Surrogate-model predictions

At the estimated r2SCAN+rVV10 level, Zr(0001) [P63/mmc] on an AlGaAs2(100) [P-4m2] [zincblende (110)] substrate (remark: this method failed a lab check: work of separation) shows a separation work of 2.7 J m⁻².

According to estimated r2SCAN+rVV10, P6/mmm ScB2(10-11) on P63/mmc Er(10-10) has a separation work of 2.9 J m⁻².